ML estimates:

With ML-r2SCAN+rVV10, we obtain for Sc16Al8InGa7Te42Se6 [Pmn21] (at 300 K) a lattice thermal conductivity along [001] of 1.45 W m-1 K-1.
Calculations on Ca4PdSe6 [R-3c] (at 300 K) with ML-r2SCAN meta-GGA yield a lattice thermal conductivity along [001] of 1.39 W m-1 K-1.
Calculations on CrZnO4 [Cmcm] (at 300 K) with ML-r2SCAN+U yield a lattice thermal conductivity along [001] of 4.1 W m-1 K-1.
Calculations on K2CdSiSe4 [P2_1] (absolute temperature 300 K) with ML-r2SCAN+rVV10 yield a lattice thermal conductivity along [001] of 0.49 W m-1 K-1.
With ML-r2SCAN meta-GGA, we obtain for LaAgMgS3 [P2_1/m] (absolute temperature 300 K) a lattice thermal conductivity along [001] of 1.20 W m-1 K-1.
With ML-r2SCAN meta-GGA, we obtain for Fe2W2MoO12 [Pbcn] (at 300 K) a lattice thermal conductivity along [001] of 1.46 W m-1 K-1.
With ML-r2SCAN meta-GGA, we obtain for BaBi2MnS5 [I4/mcm] (absolute temperature 300 K) a lattice thermal conductivity along [001] of 0.74 W m-1 K-1.
With ML-r2SCAN+U, we obtain for Sc(SO4)H [C2/c] (absolute temperature 300 K) a lattice thermal conductivity along [001] of 3.35 W m-1 K-1.
Calculations on RbCO2N5 [Cc] (absolute temperature 300 K) with ML-r2SCAN+U yield a lattice thermal conductivity along [001] of 0.74 W m-1 K-1.
With ML-r2SCAN+U, we obtain for CrCuO4 [C2/m] (at 300 K) a lattice thermal conductivity along [001] of 2.92 W m-1 K-1.
With ML-r2SCAN meta-GGA, we obtain for Ba11B7IO24 [Pcca] (absolute temperature 300 K) a lattice thermal conductivity along [001] of 0.83 W m-1 K-1.
Calculations on Ba2CoNbO6 [I4/mmm] (at 300 K) with ML-r2SCAN+U yield a lattice thermal conductivity along [001] of 6.3 W m-1 K-1.
Calculations on Sr3Ni3PdO8 [R-3m] (absolute temperature 300 K) with ML-r2SCAN+U yield a lattice thermal conductivity along [001] of 5.6 W m-1 K-1.
Calculations on LiPaCS [R-3m] (absolute temperature 300 K) with ML-r2SCAN+rVV10 yield a lattice thermal conductivity along [001] of 3.6 W m-1 K-1.
With ML-r2SCAN meta-GGA, we obtain for SrGd2PdO5 [P4/mbm] (absolute temperature 300 K) a lattice thermal conductivity along [001] of 2.70 W m-1 K-1.
With ML-r2SCAN meta-GGA, we obtain for Ba2NiN2 [I4/mmm] (absolute temperature 300 K) a lattice thermal conductivity along [001] of 4.0 W m-1 K-1.
With ML-r2SCAN+rVV10, we obtain for TmOBr [P4/nmm] (absolute temperature 300 K) a lattice thermal conductivity along [001] of 0.80 W m-1 K-1.
Calculations on Li2Ba2O3 [Pmn2_1] (absolute temperature 300 K) with ML-r2SCAN meta-GGA yield a lattice thermal conductivity along [001] of 1.61 W m-1 K-1.
Calculations on ZnBe3O4 [R3m] (absolute temperature 300 K) with ML-r2SCAN meta-GGA yield a lattice thermal conductivity along [001] of 26.1 W m-1 K-1.
Calculations on Ra3Sb2O [Pbam] (absolute temperature 300 K) with ML-r2SCAN+rVV10 yield a lattice thermal conductivity along [001] of 1.00 W m-1 K-1.
With ML-r2SCAN+rVV10, we obtain for HgP15 [P-1] (absolute temperature 300 K) a lattice thermal conductivity along [001] of 0.89 W m-1 K-1.
With ML-r2SCAN meta-GGA, we obtain for Fr2PdF4 [C2/m] (absolute temperature 300 K) a lattice thermal conductivity along [001] of 0.84 W m-1 K-1.
Calculations on CsAgUSe3 [Cmcm] (absolute temperature 300 K) with ML-r2SCAN+rVV10 yield a lattice thermal conductivity along [001] of 2.21 W m-1 K-1.
With ML-r2SCAN meta-GGA, we obtain for Ba2(SeO4)F2 [C2/c] (absolute temperature 300 K) a lattice thermal conductivity along [001] of 1.37 W m-1 K-1.
Calculations on Ga2GeSe3 [P2_1] (absolute temperature 300 K) with ML-r2SCAN+rVV10 yield a lattice thermal conductivity along [001] of 2.28 W m-1 K-1.
Calculations on RbTbNb2SeS4 [P2/m] (absolute temperature 300 K) with ML-r2SCAN+rVV10 yield a lattice thermal conductivity along [001] of 1.79 W m-1 K-1.
With ML-r2SCAN meta-GGA, we obtain for La2SO6 [Ibam] (absolute temperature 300 K) a lattice thermal conductivity along [001] of 2.99 W m-1 K-1.
With ML-r2SCAN meta-GGA, we obtain for YBiP2O8 [Pc] (at 300 K) a lattice thermal conductivity along [001] of 1.89 W m-1 K-1.
Calculations on La3PtO6 [R-3] (at 300 K) with ML-r2SCAN meta-GGA yield a lattice thermal conductivity along [001] of 4.4 W m-1 K-1.
With ML-r2SCAN meta-GGA, we obtain for GaAl(PO4)2 [C2] (absolute temperature 300 K) a lattice thermal conductivity along [001] of 1.58 W m-1 K-1.
Calculations on Ba8Ca7H2O16 [Pnma] (absolute temperature 300 K) with ML-r2SCAN meta-GGA yield a lattice thermal conductivity along [001] of 1.34 W m-1 K-1.
Calculations on EuCaAsF [P4/nmm] (absolute temperature 300 K) with ML-r2SCAN meta-GGA yield a lattice thermal conductivity along [001] of 2.30 W m-1 K-1.